C2H4AgN3S2 [P21/c]; ML-r²SCAN+rVV10; mean electron effective mass 2.4 electron masses
Te-Si-Ge-Sb glass (28 at.% Si, 27 at.% Ge and 8 at.% Sb, balance Te); ML-r²SCAN+rVV10 (remark: a learned potential made the glass); formation energy 0.1 eV/atom
Pd2Sn2SeS3 [P-4m2]; ML-r2SCAN; bulk modulus 68 GPa
AgZr2(PS4)3 [R-3c]; ML-r2SCAN (remark: without LO-TO splitting); highest zone-center phonon frequency 591 cm⁻¹
Fr3O4At [I-4]; ML-r²SCAN+rVV10; predicted band gap 2.2 eV
H14C15N2O3 [P1]; ML-r²SCAN+rVV10; mean electron effective mass 7 electron masses
Nb2Mo4CNO2 [P-1]; ML-r2SCAN; predicted band gap 0.0 eV
interface between Y(0001) and In2O3(01−12) (corundum structure); ML-r²SCAN+rVV10 (remark: this method failed a lab check); work of separation 4.1 J/m²
Sr2La4Al5Sn2 [P-3m1]; ML-r2SCAN; plasma frequency 2.1 eV
TaBe on amorphous HfO2; ML-r2SCAN (remark: a learned potential made the glass; this method failed a lab check); effective work function 3.7 eV
CuInGeS4 [I-4], neutral Va(S) center, S-rich; ML-r2SCAN; formation energy 2.0 eV
Hf2Fe17 [P63/mmc], neutral Va(Fe) center, Fe-rich; ML-r2SCAN; formation energy 1.7 eV
ScN [Fm-3m], neutral N vacancy, N-rich; ML-r2SCAN; formation energy 3.2 eV
trigonal CaZn2P2(0001) covered by orthorhombic Cu3Sn(100); ML-r²SCAN+rVV10 with HSE06 band edges (remark: this method failed a lab check); electron barrier 1.0 eV
cubic ThGe(100) covered by hexagonal Hf(10-10); ML-r²SCAN+rVV10 (remark: this method failed a lab check); work of separation 2.8 J/m²
Cs2(OH)F [P21/m]; ML-r²SCAN+rVV10; hole mass 9 m_e